Output of a DFT surrogate for possibly hypothetical materials

ML-DFT-r2SCAN predicts that the tetragonal Li2Rh2NiAl2Si(101) surface (P-4m2, No. 115) has a meta-GGA (r2SCAN) adsorption energy for *H of -0.6 eV. ML-DFT-HSE06 gives a Nb vacancy defect in orthorhombic KUNbO6 (Pnma, No. 62) (remark: further charges may be stable) an acceptor level (0/-) above E_v of 1.7 eV. ML-r2SCAN with HSE06 band edges gives the CdZnTe2(110)–MgB2 interface (remark: this method failed a lab check) a Schottky barrier height for electrons of 0.5 eV. ML-DFT-r2SCAN predicts that BaZnHf2N4 (Cmcm) has a compression modulus of 171 GPa. ML-r2SCAN, from the Fermi surface predicts that monoclinic LaCo2Si2 (C2/c, No. 15) has a ⟨ħω_p⟩ of 2.4 eV. ML-r2SCAN+U and HSE06 gives trigonal InMn2F6 (P-31m, No. 162) an ε_∞ of 2.4. ML-DFT-r2SCAN predicts that the triclinic CaAl2O6·4H2O(001) surface (P-1, No. 2) (from the bulk band edges) has a valence band maximum below the vacuum level of 6.3 eV. ML-r2SCAN+rVV10 predicts that the Co(0001)/HfN(110) interface (remark: this method failed a lab check) has a W_sep of 3.7 J/m^2. ML-r2SCAN+rVV10 predicts that orthorhombic Y3As2Te (Immm, No. 71) has a heat of formation of -1.8 eV/atom. ML-DFT-HSE06 predicts that the (001) surface of KFe(SO4)2·H2O (P21/m) (from the bulk band edges) has a valence band maximum below the vacuum level of 8.9 eV. ML-DFT-r2SCAN predicts that the O-terminated diamond(111)–Hf2Pd interface has an interface energy of -6.6 J/m^2. ML-r2SCAN+rVV10 predicts that BL MnTe2 (remark: this method failed a lab check) has a work of separation W_sep of 0.38 J/m^2.